Machine-learning estimates for known or invented materials

According to ML-DFT (r2SCAN), Sc2Mn3Fe (P63/mmc, No. 194) has a lowest plasma frequency of 1.55 eV.
According to ML-DFT (r2SCAN), YZr4N6 (Cmcm, No. 63) has a lowest plasma frequency of 1.18 eV.
At the ML-DFT (r2SCAN) level, Sc5SnAl3 (P63/mcm, No. 193) shows a lowest plasma frequency of 1.91 eV.
At the ML-DFT (r2SCAN) level, Sc3CuSn3 (Imm2, No. 44) shows a lowest plasma frequency of 2.22 eV.
According to ML-DFT (r2SCAN), Ba7HfP7Rh7F8 (P4/nmm, No. 129) has a lowest plasma frequency of 0.04 eV.
At the ML-DFT (r2SCAN) level, LaInAg4 (C2, No. 5) shows a lowest plasma frequency of 2.47 eV.
At the ML-DFT (r2SCAN) level, EuZn2As2 (P-3m1, No. 164) shows a lowest plasma frequency of 0.63 eV.
At the ML-DFT (r2SCAN) level, Sr2PtZn3Ge4 (P-4m2) shows a lowest plasma frequency of 3.16 eV.
At the ML-DFT (r2SCAN) level, Ta8Co9Ag4Rh3 (C222, No. 21) shows a lowest plasma frequency of 1.44 eV.
According to ML-DFT (r2SCAN), Y9Mg6Nb4Co2 (C2/m) has a lowest plasma frequency of 1.48 eV.
According to ML-DFT (r2SCAN), Hf2PtSi2 (C2/m, No. 12) has a lowest plasma frequency of 2.65 eV.
At the ML-DFT (r2SCAN) level, Fe13Bi3 (Amm2) shows a lowest plasma frequency of 3.18 eV.